# Estimates from a network trained on simulations for real and hypothetical materials

Li4In4CuPdAu5 in Cmcm was studied in ML-r2SCAN, where its Drude plasma frequency calculated with r2SCAN equals 6.46 eV.